Formula, Space group, Case, Theory, Remark, Result
CaRhAs, P213, (210) surface, ML-r2SCAN meta-GGA, -, workfunction 3.75 eV
a-Ge0.56Ti0.34Si0.1Ox, -, -, ML-r2SCAN meta-GGA, a learned potential made the glass, εs 8.8
Li16S7, "I-43m, no. 217", "neutral S monovacancy (V_{S}), S-rich", ML-r2SCAN meta-GGA, -, E_f 5.25 eV
AlAs/In0.9375Ga0.0625P on InAs0.25P0.75(001), -, -, ML-HSE06+SOC, this method failed a lab check, conduction band discontinuity ΔEc (positive if higher in In0.9375Ga0.0625P) -0.34 eV